Estimated by a model fitted to DFT

formula  functional  remark  work of separation [J/m²]
cubic beryllium selenide (110) deposited on orthorhombic dicalcium germanide (011)  ML-r2SCAN+rVV10  -  0.91
P63/mcm Hf5Ge3(10-10) on Fm-3m Ca(110)  ML-r2SCAN+rVV10  -  1.81
rhombohedral bismuth telluride (0001) deposited on rhombohedral zinc metatitanate (0001)  ML-r2SCAN+rVV10  -  0.39
lanthanum (111) in contact with B-ended aluminium diboride-structured magnesium diboride (10−14)  ML-r2SCAN+rVV10  this method has passed no lab check, and failed one on pairs that react  2.48
hexagonal NbAu2 (11-20) deposited on orthorhombic lanthanum ferrite (100)  ML-r2SCAN+rVV10  this method failed a lab check: work of separation  1.57
bcc vanadium (110) deposited on pyrite-type platinum diarsenide (110)  ML-r2SCAN+rVV10  this method failed a lab check: work of separation  3.99
hexagonal thulium (10-11) deposited on trigonal Hf2N2S (0001)  ML-r2SCAN+rVV10  this method failed a lab check: work of separation  3.1
face-centered cubic silver (110) deposited on tetragonal Ga2AsP (112) [zincblende (110)]  ML-r2SCAN+rVV10  this method failed a lab check: work of separation  1.15
tetragonal tin (110) deposited on orthorhombic ZrGeTe4 (010)  ML-r2SCAN+rVV10  this method failed a lab check: work of separation  0.32
tetragonal MnIr (112) deposited on trigonal Ti3O (10-11)  ML-r2SCAN+rVV10  -  4.5
hexagonal manganese telluride (10-10) deposited on rhombohedral KErS2 (10-14)  ML-r2SCAN+rVV10  -  0.29
orthorhombic bismuth indate (110) deposited on cubic cobalt aluminate (100)  ML-r2SCAN+rVV10  -  1.42
orthorhombic iridium monosilicide (011) deposited on indium monoselenide (0001) (P6_3/mmc)  ML-r2SCAN+rVV10  this method failed a lab check: work of separation  0.52
MAX-phase Ti2GaN (0001) deposited on cubic PtAl (100)  ML-r2SCAN+rVV10  -  4.11
R-3m Bi2Se3(0001) on Fm-3m SrO(100)  ML-r2SCAN+rVV10  -  0.4
Fd-3m LaRu2(111) on C2/c Nb2O5(100)  ML-r2SCAN+rVV10  this method failed a lab check: work of separation  2.16
hexagonal cobalt (10-10) deposited on cubic silver oxide (110)  ML-r2SCAN+rVV10  this method failed a lab check: work of separation  2.77
hexagonal NbAu2 (10-10) deposited on face-centered cubic nickel (110)  ML-r2SCAN+rVV10  -  4.86
orthorhombic IrGe (011) deposited on tetragonal SrGa4 (103)  ML-r2SCAN+rVV10  -  2.03
α-Ga (001) deposited on hexagonal vanadium aluminum carbide (0001)  ML-r2SCAN+rVV10  -  3.78
cubic ZrRu (111) deposited on tetragonal zinc fluoride (100)  ML-r2SCAN+rVV10  this method failed a lab check: work of separation  2.04
hexagonal magnesium diboride (10-10) deposited on trigonal cadmium metaarsenate (10-11)  ML-r2SCAN+rVV10  this method failed a lab check: work of separation  2.63
P4/mmm SrNb4O6(001) on Pm-3m TiRe(100)  ML-r2SCAN+rVV10  -  2.03
cubic YPt3 (110) deposited on cubic strontium titanate (100)  ML-r2SCAN+rVV10  this method failed a lab check: work of separation  1.9